Learned estimates of DFT results for materials that may not exist

- BaMg₃TiP₄ in Cm, substitutional Ni impurity at the Mg site: ML-DFT-HSE06 (remark: further charges may be stable) transition level above valence band (0/-1) 1.0 eV